ML estimates for known or invented materials (not first-principles results)

ML-r²SCAN with HSE06 band edges run on monoclinic ordered Y₂Se₀.₅S₂.₅ in C2/m, #12, Se_{S}, under the most favorable growth conditions for the defect (remark: further charges may be stable) finished: formation energy with the Fermi level at midgap = -0.05 eV
ML-r²SCAN with HSE06 band edges run on BaSi2O5 in C2/c, B on Si's site, in the growth that favours it most (remark: further charges may be stable) finished: formation energy with the Fermi level at midgap = 0.84 eV